To the reader: each result here is what a machine-learned model estimates the named functional would give, not a calculation or measurement. Some random noise has been added.

For reference, the ML-r2SCAN segregation energy (best interface site versus semiconductor bulk, negative values favour pile-up) for substitutional Se placed at the Pd (fcc)-on-Si(001) interface (remark: an idealized interface) is about -2.3 eV.
Entry for the Cl interstitial in the interfacial region of Hf5Ge3 (Mn5Si3 type)/SiGe(001) (remark: an idealized interface): ML-r2SCAN segregation energy (negative when the best interface site is more stable than a site inside the semiconductor) = -2.61 eV.
The ML-r2SCAN prediction for the segregation energy (best interface site versus semiconductor bulk, negative values favour pile-up) of one Hf atom in an interstitial position sitting between the Nb6C5 (relaxed from COD 1536531) film and the Si(111) surface (remark: an idealized interface) is about -2.9 eV.
Density functional theory with ML-r2SCAN puts the segregation energy (minimum dopant energy over interface sites minus its energy within the semiconductor) for the Al_i defect located at the SiGe(110)/TaB2 (AlB2 type) boundary (remark: an idealized interface) at -2.40 eV.
Evaluating the solute segregation energy (energy with the dopant at its preferred interface site less that with it in the semiconductor) for an extra Na atom between lattice sites located at the Si(111)/Ca2N boundary (remark: an idealized interface) with ML-r2SCAN gives -0.80 eV.
Within ML-r2SCAN, the segregation energy per atom (most stable interface position minus a position inside the semiconductor) for an extra O atom between lattice sites in the interfacial region of TaRu (relaxed from COD 1523017)/SiGe(001) (remark: an idealized interface) comes to about -1.45 eV.
ML-r2SCAN puts the interfacial segregation energy (energy at the preferred interface site, taking the semiconductor interior as zero) for one Na atom in an interstitial position at the interface of Li (bcc) on Ge(001) (remark: an idealized interface) at -0.54 eV.
For reference, the ML-r2SCAN dopant segregation energy for substitutional Sb at the interface that Ge(001) forms with WSi2 (MoSi2 type) (remark: an idealized interface) is -1.1 eV.
The predicted segregation energy per atom (most stable interface position minus a position inside the semiconductor) for an interface between Ca5Ge3 and SiGe(001) containing an interstitial B atom (remark: an idealized interface), using ML-r2SCAN, is about -3.17 eV.
We consider the Ta5Si3 (relaxed from COD 1528331)/Ge(001) heterointerface hosting the Mg-on-Ge substitution (remark: an idealized interface), for which the ML-r2SCAN energy of segregation (dopant at the optimal interface site minus dopant in the semiconductor) is about -2.5 eV.
The segregation energy (dopant energy at the best interface site minus that inside the semiconductor) obtained with ML-r2SCAN for YB12 (relaxed from COD 2310102) on Si(110) with substitutional S on the Si site at the interface (remark: an idealized interface) is about -2.27 eV.
